Surrogate-model predictions

Calculations on one Cr atom in an interstitial position directly beside a single W atom replacing Hf in monoclinic HfO2 (space group P21/c) with estimated HSE06 yield a binding energy (positive if they attract) (W_Hf(+2) + Cr_i(+1) → W_Hf–Cr_i(+3)) of -0.02 eV. Calculations on the N interstitial adjacent to substitutional Se on the C site in 4H-SiC (space group P63mc) with estimated HSE06 yield a binding energy of the -1 complex of 0.44 eV.